Estimated by a model fitted to DFT

At the ML-r²SCAN+rVV10 level, a film of Ni (001) on ReB2 (10−10) (remark: this method has passed no lab check, and failed one on pairs that react) shows a work of separation of 5.2 J/m². According to ML-r²SCAN+rVV10, a Pm-3m YZn (100)/P42/mnm SnO2 (100) junction (remark: this method failed a lab check: work of separation) has a work of separation of 4.8 J/m². At the ML-r²SCAN+rVV10 level, a Cmcm BaPd (010)/Fm-3m ZrN (100) junction shows a work of separation of 0.8 J/m². At the ML-r²SCAN+rVV10 level, P41212 SiO2(100) on R-3 BaSnF6(01-12) shows a work of separation of 1.8 J/m². According to ML-r²SCAN+rVV10, a P4/mcc TaTe4 (110)/Im-3m W (110) junction has a work of separation of 2 J/m². At the ML-r²SCAN+rVV10 level, a P-6m2 TaN (10-11)/P-3m1 NiTe2 (0001) junction shows a work of separation of 2.5 J/m². At the ML-r²SCAN+rVV10 level, a P63/mmc Pt2B (10-10)/P-6m2 MoC (11-20) junction shows a work of separation of 4.5 J/m². At the ML-r²SCAN+rVV10 level, a Pm-3m YAg (100)/Fd-3m Ge (111) junction (remark: this method failed a lab check: work of separation) shows a work of separation of 2.8 J/m².